All values below are estimates from a machine-learned model of what the named method would give, not calculations or measurements. Some random noise has been added.

According to ML-HSE06, the pair binding energy for neutral pair from neutral constituents (positive if bound) for a Li–Hf defect pair (Li_{Ge}–Hf_{i}) in Ge equals 2.1 eV.
The value we adopt for the ML-r²SCAN+rVV10 work of separation (relaxed, with the impurity staying on whichever surface gives the lower energy) of the Ti(0001)/paratellurite-type TeO₂(101) interface with 7.0 atoms/nm² of Mn (remark: this method failed a lab check: a work of adhesion's change between two substrates) is 4.93 J/m^2.
For reference, the ML-r²SCAN+rVV10 work of adhesion (energy per area to part the interface into relaxed surfaces, leaving the impurity where the energy is lower) for an interface holding C at 1/3 monolayer coverage between CoAl(110) and rock salt-type MgO(001) (remark: this method failed a lab check: a work of adhesion's change between two substrates) is 0.6 J/m^2.
Using ML-r2SCAN, we find that the interfacial segregation energy for C occupying one Si site at the buried interface of WGe₂-covered Si(100) (remark: an idealized interface) is -0.8 eV.
The interfacial work of separation (both surfaces relaxed, impurity retained by the one that binds it more strongly) obtained with ML-r2SCAN for the Ru(0001)/TiSi₂(010) (C54 type) interface after the addition of a sheet density of 1.4e15 C atoms per cm² (remark: not checked against measurements) is 2.53 J/m^2.
Q: What is the ML-HSE06 binding energy (positive if they attract) (between neutral defects) for a defect pair of Ag at an interstitial site and Br at the O position in magnesium oxide? A: -0.29 eV.
Property: binding energy (positive if they attract) (between neutral defects); system: a pair made of the O self-interstitial and Sc-site Li in cubic Sc2O3 (Ia-3); ML-HSE06 value: about 0.6 eV.
ML-HSE06 association energy for neutral pair from neutral constituents (energy cost of separating the pair) for Mn_Al–Hf_La in rhombohedral perovskite LaAlO₃: about 0.8 eV.
For Sc on Si's site next to interstitial Zr in diamond cubic Si (Fd-3m), the binding energy (positive if they attract) (between neutral defects) at the ML-HSE06 level of theory is 2.4 eV.
In the case of Te_Sb-Bi_Sb in GaSb-I, the Eb for neutral pair from neutral constituents (> 0 is attractive) from ML-HSE06 is 0.6 eV.
Checked the ML-r²SCAN+rVV10 work of separation after relaxation for the Tl(0001)/Fe2P-type Pd₂Si(0001) stack with 4.2 B atoms per square nanometre between the layers (remark: this method has passed no lab check, and failed one on pairs that react) and got 1.38 J/m^2.
Turning to Na on Si's site next to interstitial B in zinc-blende SiGe (F-43m, an ordered alloy), the ML-HSE06 complex binding energy (positive means attraction) for neutral defects amounts to 4.32 eV.
The ML-r2SCAN functional places the best-site segregation energy (interface minus semiconductor interior) for one F atom in an interstitial position at the interface of Si(100) with an overlayer of WC (remark: an idealized interface) at -1.08 eV.
In this work, the interfacial dopant segregation energy for HfGe (FeB type) on SiGe(100) with one Al atom in place of a host Si atom at the interface (remark: an idealized interface) at the ML-r2SCAN level is -0.3 eV.
Here the overall cluster binding energy (all species neutral, positive when more stable than the fully separated parts) for the vacancy-dopant cluster Ga3NV in diamond cubic Si (Fd-3m) is given by ML-HSE06 as about 5.93 eV.
